Surrogate-model predictions

Task: estimate the ML-predicted r2SCAN+rVV10 result for Fm-3m RbBr(100) on I41/amd LuVO4(110).
Answer: interfacial work of separation 0.24 J/m2

Task: estimate the ML-predicted r2SCAN+rVV10 result for InP(111)B on Bi2Se3(0001).
Answer: interfacial work of separation 0.24 J/m2